Machine-learning estimates, not calculations

formula; theory; remark; result
PrB₆(111) [Pm3̄m] on top of Ti₃AlC₂(0001) [P6₃/mmc]; ML-predicted r2SCAN+rVV10; -; work per unit area to separate the interface into two free surfaces 3.7 J m⁻²
Zr₅Te₄(110) [I4/m] on top of CaAg(001) [Cmcm]; ML-predicted r2SCAN+rVV10; -; work per unit area to separate the interface into two free surfaces 1.07 J m⁻²
MnPt(101) [P4/mmm] on top of RbNdSe₂(101̄4) [R3̄m]; ML-predicted r2SCAN+rVV10; this method failed a lab check: work of separation; work per unit area to separate the interface into two free surfaces 1.11 J m⁻²
Co₂AlSi₂(011̄1) [P3̄m1] on top of BaTiO₃(110) [P4mm]; ML-predicted r2SCAN+rVV10; this method failed a lab check: work of separation; work per unit area to separate the interface into two free surfaces 1.27 J m⁻²
Cmcm NiB(010) on P-4m2 HgCdTe2(001) [zincblende (100)]; ML-predicted r2SCAN+rVV10; this method failed a lab check: work of separation; work per unit area to separate the interface into two free surfaces 0.78 J m⁻²
P6/mmm VB2(10-11) on P21/c As2S3(010); ML-predicted r2SCAN+rVV10; this method failed a lab check: work of separation; work per unit area to separate the interface into two free surfaces 1 J m⁻²
Fm-3m K2Te(110) on Pnma CsPbBr3(010); ML-predicted r2SCAN+rVV10; -; work per unit area to separate the interface into two free surfaces 0.57 J m⁻²
MnBi(101̄0) [P6₃/mmc] on top of CoF₂(101) [P4₂/mnm]; ML-predicted r2SCAN+rVV10; this method failed a lab check: work of separation; work per unit area to separate the interface into two free surfaces 0.91 J m⁻²
Fm-3m Cu(100) on R-3c InF3(11-20); ML-predicted r2SCAN+rVV10; this method failed a lab check: work of separation; work per unit area to separate the interface into two free surfaces 1.37 J m⁻²
film of CuPd(110) on CuAl2-structured Ta₂Si(112); ML-predicted r2SCAN+rVV10; this method has passed no lab check, and failed one on pairs that react; reversible work per unit area to separate the interface into two free surfaces 4.01 J m⁻²
WB(112) [I4₁/amd] on top of TiTc(100) [Pm3̄m]; ML-predicted r2SCAN+rVV10; -; work per unit area to separate the interface into two free surfaces 5.88 J m⁻²
Pna21 BiInO3(110) on Fm-3m MgO(100); ML-predicted r2SCAN+rVV10; -; work per unit area to separate the interface into two free surfaces 0.57 J m⁻²
TmTl(111) [Pm3̄m] on top of Cu(100) [Fm3̄m]; ML-predicted r2SCAN+rVV10; -; work per unit area to separate the interface into two free surfaces 2.41 J m⁻²
MgB₂(101̄1) [P6/mmm] on top of Mo(110) [Im3̄m]; ML-predicted r2SCAN+rVV10; -; work per unit area to separate the interface into two free surfaces 4.24 J m⁻²
ScSb(100) [Fm3̄m] on top of FeP₂(101) [Pnnm]; ML-predicted r2SCAN+rVV10; this method failed a lab check: work of separation; work per unit area to separate the interface into two free surfaces 1.8 J m⁻²
film of Au(001) on Si-terminated X1 oxyorthosilicate-structured La₂SiO₅(010); ML-predicted r2SCAN+rVV10; this method failed a lab check: a work of adhesion's change between two substrates; reversible work per unit area to separate the interface into two free surfaces 0.71 J m⁻²
Nb₃S₄(101̄0) [P6₃/m] on top of ScAlN₂(110) [Pmc2₁] [wurtzite (10-10)]; ML-predicted r2SCAN+rVV10; this method failed a lab check: work of separation; work per unit area to separate the interface into two free surfaces 1.99 J m⁻²
BaNiF₆(112̄0) [R3̄m] on top of CdP₂(110) [Pna2₁]; ML-predicted r2SCAN+rVV10; -; work per unit area to separate the interface into two free surfaces 1.01 J m⁻²
ScSi(010) [Cmcm] on top of RuSi(110) [P2₁3]; ML-predicted r2SCAN+rVV10; this method failed a lab check: work of separation; work per unit area to separate the interface into two free surfaces 3.03 J m⁻²
Cu₃Au(110) [Pm3̄m] on top of ZnSe₂(100) [Pa3̄]; ML-predicted r2SCAN+rVV10; this method failed a lab check: work of separation; work per unit area to separate the interface into two free surfaces 1.51 J m⁻²
BAsO₄(100) [I4̄] on top of BaAu₂O₄(112) [I4₁/a]; ML-predicted r2SCAN+rVV10; -; work per unit area to separate the interface into two free surfaces 1.63 J m⁻²
Re(101̄0) [P6₃/mmc] on top of BaSiO₃(001) [P2₁2₁2₁]; ML-predicted r2SCAN+rVV10; this method failed a lab check: work of separation; work per unit area to separate the interface into two free surfaces 1.51 J m⁻²
SrMg(110) [Pm3̄m] on top of RbAu(100) [Pm3̄m]; ML-predicted r2SCAN+rVV10; this method failed a lab check: work of separation; work per unit area to separate the interface into two free surfaces 1.09 J m⁻²
P63/mmc V2AlC(10-10) on P63/mmc Cr2AlC(10-10); ML-predicted r2SCAN+rVV10; -; work per unit area to separate the interface into two free surfaces 5.12 J m⁻²
TiB(101) [Pnma] on top of Bi₂Te₃(0001) [R3̄m]; ML-predicted r2SCAN+rVV10; this method failed a lab check: work of separation; work per unit area to separate the interface into two free surfaces 2.6 J m⁻²
NbRu(101) [P4/mmm] on top of Ti₉Se₂(010) [Pbam]; ML-predicted r2SCAN+rVV10; -; work per unit area to separate the interface into two free surfaces 3.25 J m⁻²
ZrGe(110) [Pnma] on top of Nb₄AlC₃(0001) [P6₃/mmc]; ML-predicted r2SCAN+rVV10; -; work per unit area to separate the interface into two free surfaces 3.37 J m⁻²
ThIr₅(0001) [P6/mmm] on top of PrMg(100) [Pm3̄m]; ML-predicted r2SCAN+rVV10; -; work per unit area to separate the interface into two free surfaces 4.72 J m⁻²
BaS(100) [Fm3̄m] on top of SiC(100) [F4̄3m]; ML-predicted r2SCAN+rVV10; -; work per unit area to separate the interface into two free surfaces 2.01 J m⁻²
Fm-3m Au(110) on Pm-3n Nb3Te(100); ML-predicted r2SCAN+rVV10; -; work per unit area to separate the interface into two free surfaces 3.36 J m⁻²
TaMoN(001) [P4/nmm] on top of TaN(101̄1) [P6̄m2]; ML-predicted r2SCAN+rVV10; -; work per unit area to separate the interface into two free surfaces 2.83 J m⁻²
film of CuPd(110) on C40-structured VSi₂(0001); ML-predicted r2SCAN+rVV10; this method has passed no lab check, and failed one on pairs that react; reversible work per unit area to separate the interface into two free surfaces 3.86 J m⁻²